Surrogate-model predictions (not calculations):

Tl2CeAcTe4 (P2/m) was studied in ML-r2SCAN+rVV10, where its electron band mass equals 15 m0.

K₅Na₁₀Re₃O₁₈ (#69) was studied in ML-r2SCAN meta-GGA, where its electron band mass equals 4 m0.

Within ML-r2SCAN+rVV10, SrTeSe2 (Pmn21) is found to have an electron band mass of 0.4 m0.

Within ML-r2SCAN meta-GGA, MgGa2F8 (C2/m) is found to have an electron band mass of 0.6 m0.